Estimates, from a fitted model

# ML-estimated band gap [electron volts]; ML-estimated Debye characteristic temperature [K]; ML-estimated electronic permittivity; ML-estimated thermal conductivity [W/m·K]; ML-estimated modulus of rigidity [GPa]
Ga8HgSe13, 2.1 225 6.9 1.31 22
Cs2AgICl2, 3.7 117 3.08 0.272 6.3
AlNCl4O2, 3.8 186 2.52 1.71 5.3
Sr3N2, 1.0 292 6.0 2.41 27
GeZrTe3.84Se0.16, 0.51 185 13.4 1.00 19
Cs2SnBr3.02Cl2.98, 3.5 121 3.00 0.57 5.7
Ba4In3Ru3O15, 1.0 375 5.3 2.73 54
NaHoS2O8, 7.3 395 2.70 2.52 30